Approximate values from a learned model for known or invented materials (not simulated directly)

amorphous Si57Sc36La7 oxide / an ML model of a learned potential / density: 3.1 g cm⁻³